amorphous Sn0.94Nb0.06O2.03 was studied in ML-r²SCAN+rVV10 (remark: a learned potential made the glass), where its density equals 6.4 g/cm³.